Formula; Space group; Functional; Predicted lowest direct bandgap [eV]
CaLa2ZrO6; R-3; ML-DFT (r2SCAN); 4.88
SiSb; P63/m; ML-hybrid DFT (HSE06); 1.27
triclinic Cl2 H12 N6 O6 S8 Tl1; P-1; ML-r²SCAN+rVV10; 2.54
triclinic O12 Sb2 Y5; P-1; ML-DFT (r2SCAN); 1.45
LaCoO3; P-1; ML-r²SCAN+U; 1.40
monoclinic Ba6 H1 N1 Si2; P21/c; ML-r²SCAN+rVV10; 0.62
orthorhombic Cl5 K2 O1 Te1; Pnma; ML-r²SCAN+rVV10; 1.69
orthorhombic As3 Ba1 La6 O23 Pb1 Sc3; Imma; ML-hybrid DFT (HSE06); 4.26
triclinic Ba3 O9 Sr1 V2; P-1; ML-hybrid DFT (HSE06); 5.18
K10Na3Li2Ir5Br12Cl18; P3m1; ML-hybrid DFT (HSE06); 2.62
Th3Se2S4; P-3m1; ML-r²SCAN+rVV10; 2.47
TlInPo2; I4/mcm; ML-r²SCAN+rVV10; 0.51
rhombohedral Ge1 In1 P1 S6 Ti1; R3; ML-optB88-vdW; 0.94
trigonal Ni1 O9 Sr3 V2; P-3m1; ML-DFT (r2SCAN); 1.43
KCsF2; P63/mmc; ML-r²SCAN+rVV10; 6.52
monoclinic Cl5 Li1 Na1 Y1; C2/c; ML-r²SCAN+rVV10; 5.35